Learned estimates of DFT results (not calculations):

Compound & Space group & System & Functional & Remark & Result \\
\hline
amorphous Sr oxynitride with 13% N & - & - & ML-r²SCAN & a learned potential made the glass & low-frequency dielectric constant 14.8 \\
Cd$_{5}$Eu$_{2}$Ga$_{6}$O$_{17}$ & Cmc2$_{1}$ & (110)-oriented surface & ML-r²SCAN & - & surface energy per unit area 1.13 J m-2 \\
AgAl$_{2}$Sc$_{2}$ & P4/mmm & - & ML-r²SCAN & - & enthalpy of formation -0.38 eV atom⁻¹ \\
Si(001)/Nb$_{4}$N$_{5}$ interface, with segregated Mg & - & - & ML-r2SCAN with HSE06 band edges & this method failed a lab check & electron Schottky barrier 0.51 eV \\